Surrogate-model predictions

[ML-predicted HSE06] monoclinic HfO2 [P21/c], complex of As substituting for O and a Cr interstitial (remark: shallow levels aren't counted): position of the +6/+5 level above the VBM = 1.4 eV